# Learned estimates of DFT results (not first-principles results)

1. rhombohedral CaWF6 [R-3]: ML-HSE06 hybrid DFT ion-clamped dielectric constant 2.07